ML estimates for materials that may not exist (not calculations).

When interstitial V in RhVO4 (space group P-421m) is calculated with ML-r2SCAN with HSE06 band edges (remark: further charges may be stable), the acceptor level (0/1-) above E_v is 1.38 eV. When Zr3BN5 (space group Pbam) is calculated with ML-r2SCAN meta-GGA, the CBM effective mass is 0.66 mₑ. We ran ML-r2SCAN+rVV10 with HSE06 band edges on the Pb (111)–monolayer SnS2 interface (remark: this method failed a lab check) and found that its barrier height Φ_Bn is 0.16 eV. We ran ML-HSE06+SOC on ZnO/Mg0.25Cd0.0625Zn0.6875O on In0.25Ga0.75N(0001) (remark: this method failed a lab check) and found that its CBM of the second layer relative to the first layer is 0.18 eV. We ran ML-r2SCAN+rVV10 on IrAs3 (110)/MgTi2O5 (001) (remark: this method failed a lab check) and found that its work of separation per unit area is 0.95 J/m^2. We ran ML-r2SCAN meta-GGA on BaMgGeGa (space group F-43m) and found that its formation enthalpy is -0.34 eV atom⁻¹. We ran ML-r2SCAN meta-GGA on a pair of Ag_Pt and Pt_Ag antisite defects in Sr4Pt2Ag (space group R-3m) (charge: 0) and found that its swap energy ΔE_swap for two nearby atoms is 0.13 eV. When PdPt14Zn (space group Amm2) is calculated with ML-r2SCAN meta-GGA, the predicted band gap is 0.00 eV. We ran ML-r2SCAN meta-GGA on Na2Hf (space group P42/mnm) and found that its predicted band gap is 0.00 eV. We ran ML-HSE06 hybrid DFT on CuAg9GePd9 (space group I4/mmm) and found that its predicted band gap is 0.00 eV. When Ga7As3O18 (space group P2/m) is calculated with ML-r2SCAN+rVV10, the effective mass (holes) is 4.3 mₑ. When the (103) facet of Yb3GeS2 (space group Immm) is calculated with ML-r2SCAN+rVV10, the vacuum work function is 3.19 eV. When the (301) facet of Nb3Ge2 (space group P4/mbm) is calculated with ML-RPBE, the CO adsorption energy using the revised PBE functional of Hammer, Hansen and Nørskov is -1.99 eV. We ran ML-r2SCAN+U on a pair of Co_Pd and Pd_Co antisite defects in CoPdO2 (space group R-3m) (charge: 0) and found that its swap energy ΔE_swap for two nearby atoms is 3.31 eV. When In2TiS4 (space group Imma) is calculated with ML-r2SCAN meta-GGA (remark: without LO-TO splitting), the ω_max(Γ) is 332 cm^-1. We ran ML-r2SCAN meta-GGA on MgAl5Hg2BiTe3Se6 (space group P21) (remark: without LO-TO splitting) and found that its ω_max(Γ) is 389 cm^-1. We ran ML-r2SCAN meta-GGA on V_O^{0} in AgZn2WO6 (space group P1) (oxygen chemical potential at its upper limit) and found that its energy of formation is 1.53 eV. We ran ML-r2SCAN meta-GGA on amorphous SiO2/HfO2 with an oxide layer of 75% P and 25% Be (remark: a learned potential made the glass; this method failed a lab check; the HfO2 is largely crystalline) and found that its V_t shift is -0.312 V. We ran ML-r2SCAN meta-GGA on the (100) facet of V4PdPt5 (space group P4/mmm) and found that its vacuum work function is 4.42 eV. When the Td-MoTe2–monolayer ZrSe3 interface is calculated with ML-r2SCAN+rVV10 with HSE06 band edges (remark: this method failed a lab check), the barrier height Φ_Bn is 0.40 eV. We ran ML-r2SCAN meta-GGA on the (11-1) facet of BeO (space group P2/m) and found that its ionization energy is 7.34 eV. When the (010) surface of TiIrO4 (space group Cmmm) is calculated with ML-r2SCAN meta-GGA, the E_ad of H using r²SCAN is -0.75 eV. When double-layer GaPH3F3 is calculated with ML-r2SCAN+rVV10 (remark: this method failed a lab check), the separation energy per unit area is 0.273 J/m^2. We ran ML-r2SCAN meta-GGA on Mg15CdSe8S8 (space group Fmm2) (remark: without LO-TO splitting) and found that its ω_max(Γ) is 368 cm^-1. We ran ML-r2SCAN+rVV10 with HSE06 band edges on a film of Na (110) on MgAl2O4 (001) and found that its barrier height Φ_Bn is 1.74 eV. When the (010) surface of Li2MgSiSe4 (space group Pmn21) (from the bulk band edges) is calculated with ML-r2SCAN meta-GGA, the ionization energy is 5.90 eV. When Cs2TeCl6 (110)/MgAs4 (101) is calculated with ML-r2SCAN+rVV10 with HSE06 band edges, the VBM of the film relative to the substrate is -2.15 eV. When ZnNi13Ge4 (space group Cmcm) is calculated with ML-r2SCAN meta-GGA, the shear modulus μ is 81 GPa. We ran ML-r2SCAN meta-GGA on Ga2Ni3InSn4 (space group P-4m2) and found that its formation enthalpy is -0.07 eV atom⁻¹. We ran ML-r2SCAN meta-GGA on the (001) facet of Y2Au (space group I4/mcm) and found that its vacuum work function is 3.60 eV. When the Ge/ZnS0.3125Se0.4375Te0.25 heterojunction (substrate: GaAs(110)) is calculated with ML-HSE06+SOC (remark: this method failed a lab check), the CBM of the second layer relative to the first layer is 0.10 eV. We ran ML-r2SCAN+rVV10 on double-layer Li2WSe4 (remark: this method failed a lab check) and found that its separation energy per unit area is 0.205 J/m^2.